# Surrogate-model predictions for materials that may not exist

When melt-quenched amorphous zirconium strontium scandium oxynitride (Zr0.77Sr0.18Sc0.05O1.305N0.326) is calculated with ML-r2SCAN with HSE06's shift (remark: a learned potential made the glass; this method failed a lab check), the predicted Eg (Tauc) is 3.7 eV.
When CsK2Tl3P6O21 (C2/m, #12) is calculated with ML-HSE06, on the structure from r2SCAN, the ε∞ (HSE06) is 2.7.